A fitted model's guesses for real and hypothetical materials.

At the ML-r²SCAN level, orthorhombic MgPdSc (Pnma) shows a resistivity at 300 K of 30.9 μΩ cm.

At the ML-r²SCAN level, monoclinic BiIr4S8 (C2/m) shows a resistivity at 300 K of 139 μΩ cm.

According to ML-PBEsol + SOC, tetragonal Au2VZn (P4/mmm) has a resistivity at 300 K of 23.6 μΩ cm.

At the ML-r²SCAN level, Sc8NiCu2 (C2/m) shows a resistivity at 300 K of 121 μΩ cm.

According to ML-r²SCAN, tetragonal BeCo3Si4 (I-4m2) has a resistivity at 300 K of 16.0 μΩ cm.

According to ML-r²SCAN, Sr3Ta5NO6 (Cmmm) has a resistivity at 300 K of 35.2 μΩ cm.

According to ML-r²SCAN, hexagonal In3Mg12Pt (P6/mmm) has a resistivity at 300 K of 15.3 μΩ cm.

According to ML-PBEsol, orthorhombic Fe7Hf8MnSi24 (Cmcm) has a resistivity at 300 K of 81 μΩ cm.

According to ML-r²SCAN, hexagonal Cr2NRu2 (P6_3/mmc) has a resistivity at 300 K of 21.6 μΩ cm.

At the ML-r²SCAN level, tetragonal tantalum tetraboride (P4/mbm) shows a resistivity at 300 K of 19.6 μΩ cm.

At the ML-r²SCAN level, cubic Be4PtZn (F-43m) shows a resistivity at 300 K of 16.3 μΩ cm.

At the ML-PBEsol level, tetragonal Cu2Zr3 (P4/mmm) shows a resistivity at 300 K of 48 μΩ cm.

At the ML-r²SCAN level, Cr3NiGe4 (R3) shows a resistivity at 300 K of 99 μΩ cm.

According to ML-r²SCAN, tetragonal MgZn5 (I4/mcm) has a resistivity at 300 K of 10.4 μΩ cm.

At the ML-r²SCAN level, cubic Ca3GaN (Pm-3m) shows a resistivity at 300 K of 43.2 μΩ cm.

At the ML-r²SCAN level, Ca6In3Ag18Bi (P4) shows a resistivity at 300 K of 25.4 μΩ cm.

According to ML-PBEsol, hexagonal CuGdPb (P6_3/mmc) has a resistivity at 300 K of 39.8 μΩ cm.

According to ML-r²SCAN, tetragonal Al4Mo2Tb (I4/mmm) has a resistivity at 300 K of 28.3 μΩ cm.

At the ML-PBEsol level, cubic AlFeNbNi (F-43m) shows a resistivity at 300 K of 55 μΩ cm.

According to ML-PBEsol, tetragonal Ag15AsPd10Zr (P4/mmm) has a resistivity at 300 K of 9.7 μΩ cm.

At the ML-PBEsol + SOC level, tetragonal AgAl3La (I4mm) shows a resistivity at 300 K of 17.3 μΩ cm.

At the ML-r²SCAN level, orthorhombic RuTi6Zn5 (Cmmm) shows a resistivity at 300 K of 84 μΩ cm.

At the ML-PBEsol level, Mg2MnPd8Pt (P4mm) shows a resistivity at 300 K of 15.0 μΩ cm.

At the ML-r²SCAN level, MgCu3Ge2 (Imm2) shows a resistivity at 300 K of 14.3 μΩ cm.

According to ML-r²SCAN, orthorhombic AgPt2Y3Zn3 (Ibam) has a resistivity at 300 K of 43.9 μΩ cm.

According to ML-r²SCAN, cubic C4TaTi3 (Pm-3m) has a resistivity at 300 K of 14.1 μΩ cm.

At the ML-PBEsol level, monoclinic Se8Ti11 (C2/m) shows a resistivity at 300 K of 178 μΩ cm.

According to ML-r²SCAN, cubic GeSnZr (P2_13) has a resistivity at 300 K of 19.0 μΩ cm.

At the ML-r²SCAN level, Sc2Ta3Nb2Zn3 (P-3m1) shows a resistivity at 300 K of 76 μΩ cm.

At the ML-r²SCAN level, ErP (Fm-3m) shows a resistivity at 300 K of 24.3 μΩ cm.

According to ML-r²SCAN, hexagonal GeH2RhTb (P6_3/mmc) has a resistivity at 300 K of 29.6 μΩ cm.

According to ML-PBEsol, cubic MnNNi (F-43m) has a resistivity at 300 K of 42.3 μΩ cm.